| compound | space group | method | result |
|---|---|---|---|
| monoclinic HfSnBi2O7 | C2 | ML-r2SCAN meta-GGA | maximum k_t² 12.73 % |
| YbPtPd | P-62m | ML-r2SCAN meta-GGA | bandwidth of hyperbolic dispersion 0.000 eV |